a-SiO₂/a-HfO₂ interface with Cs–Hg oxide interlayer (cation ratio 50:50) by ML-DFT-r2SCAN (remark: a learned potential made the glass; this method failed a lab check; the HfO2 is largely crystalline) -> threshold shift -1.664 V
BiInS₃ (space group R3c), Sᵢ diffusion, path: the easiest by ML-r²SCAN on a learned potential's paths -> migration barrier 0.42 eV
ZrMoC2 (space group Pnma) by ML-DFT-r2SCAN -> shear modulus 169 GPa
InGaP₂(001) with a Ti₂In₅ overlayer by ML-DFT-r2SCAN -> interface energy 0.53 J/m²
Ni₄Pd₃Ir₂ (space group C2/m) by ML-DFT-r2SCAN -> plasma frequency 4.32 eV
Na₂Si₃O₂ (space group P1) by ML-DFT-r2SCAN -> static dielectric constant 10.2
Na₁₈Mn₆NiPd₂(1 1 0) surface (space group Fmm2) by ML-DFT (LDA) -> surface energy 0.38 J/m2
BaTi₀.₇₅Ge₀.₂₅O₃/CaSnO₃ interface, pseudomorphic on SrTiO₃(001) by an ML model of a dielectric-dependent hybrid with spin–orbit coupling (remark: this method failed a lab check) -> electron barrier from the first layer into the second 0.84 eV
K₂GeSe₃ (space group P-1), V_Se⁰, Se-rich by ML-r²SCAN+rVV10 -> formation energy 1.37 eV
As-doped Ru at 400 K by ML-DFT-r2SCAN -> free energy of segregation to grain boundaries -0.98 eV
strontium(0001) surface (space group P6₃/mmc) by ML-r²SCAN+rVV10 -> surface energy 0.42 J/m2
ScTiN₂(10-14) surface (space group R-3m) by ML-r²SCAN+rVV10 -> work function 2.56 eV
β-Al₀.₇₅Ga₁.₂₅O₃/β-AlGaO₃ interface, pseudomorphic on β-Al₀.₇₅In₀.₂₅GaO₃(010) by an ML model of a dielectric-dependent hybrid with spin–orbit coupling (remark: this method failed a lab check) -> hole barrier from the first layer into the second 0.03 eV
Ba₂Ge (space group Fm-3m), barium vacancy (V_Ba) diffusion, ion charge: 2, path: the easiest by ML-r²SCAN on a learned potential's paths -> migration barrier 0.46 eV
C₁₄H₁₇NO₃S (space group P2₁), V_C⁰, C-rich by ML-DFT-r2SCAN -> formation energy 0.25 eV
amorphous Lu₀.₉Dy₀.₁O₁.₅ deposited on SiGe₃ by ML-r²SCAN with hybrid band edges (remark: a learned potential made the glass; this method failed a lab check; 4f levels left out) -> electron barrier 2.35 eV